Machine-learning estimates, not calculations

Task: estimate the estimated DFT-r2SCAN result for Se migration by the vacancy mechanism in ZnO [P63mc] (wurtzite, on O's site, paired with a vacancy of O, charge 0).
Answer: migration barrier 2.67 eV

Task: estimate the surrogate DFT-r2SCAN result for interstitial hafnium (Hf_i) diffusion in 3C-SiC (singly positive).
Answer: migration barrier 1.87 eV

Task: estimate the ML-predicted DFT-r2SCAN result for Vac_O-mediated P_O diffusion in θ-Al2O3 (singly negative).
Answer: migration barrier 4.31 eV

Q: What does ML-estimated DFT-HSE06 give for a nitrogen-for-oxygen substitution next to an interstitial copper atom in monoclinic ZrO2 (remark: shallow levels aren't counted)?
A: The (+6/+4) charge transition level above the VBM is 1.14 eV.

Task: estimate the ML-DFT-HSE06 result for Sn on Si's site next to Ti on Si's site in HfSiO4 [I41/amd].
Answer: binding energy E_b for (Sn_Si–Ti_Si)′ from Sn_Si^× + Ti_Si′ (positive if bound) 0.07 eV

Q: What does ML-DFT-HSE06 give for Lu on Hf's site next to Lu on Hf's site in HfO2 [Pca21]?
A: The binding energy E_b for neutral pair from neutral constituents (positive if bound) is 0.73 eV.

Task: estimate the ML-DFT-HSE06 result for S on O's site next to interstitial Cu in wurtzite BeO [P63mc] (remark: shallow levels aren't counted).
Answer: (+2/+1) charge transition level above the VBM 2.93 eV

Q: What does ML-DFT-HSE06 give for Vac_Ti-mediated Ca_Ti diffusion in anatase TiO2 (net charge -6)?
A: The migration barrier is 2.17 eV.

Task: estimate the estimated DFT-HSE06 result for an aluminum-for-silicon substitution next to a tellurium-for-oxygen substitution in quartz (SiO2) [P3_221, trigonal] (remark: shallow levels aren't counted).
Answer: (+1/0) charge transition level above the VBM 2.52 eV

Task: estimate the ML-DFT-HSE06 result for an interstitial beryllium atom next to an interstitial manganese atom in wurtzite GaN (remark: shallow levels aren't counted).
Answer: (+2/+1) charge transition level above the VBM 2.88 eV

Q: What does ML-estimated DFT-HSE06 give for Se on Si's site next to interstitial Na in diamond cubic Si [Fd-3m]?
A: The binding energy E_b for Fermi energy at the valence band edge (positive if bound) is -0.75 eV.

Q: What does ML-DFT-HSE06 give for an indium-for-aluminum substitution next to a zirconium-for-aluminum substitution in 2H-AlN?
A: The binding energy E_b for Fermi energy at the conduction band edge (positive if bound) is 0.28 eV.